Estimated by a model fitted to DFT

Q: What does ML-estimated HSE06 hybrid DFT give for a pair made of a hydrogen interstitial defect and an iron atom occupying an aluminum lattice site (H(i)–Fe(Al)) in α-aluminum(III) oxide (remark: shallow levels aren't counted)?
A: The transition level above valence band (+1/0) is 3.22 eV.

Task: estimate the surrogate HSE06 hybrid DFT result for a pair made of a phosphorus atom occupying a hafnium lattice site and a lanthanum atom occupying a hafnium lattice site (P(Hf)–La(Hf)) in baddeleyite-type hafnium(IV) oxide (remark: shallow levels aren't counted).
Answer: transition level below conduction band (+1/0) 4.86 eV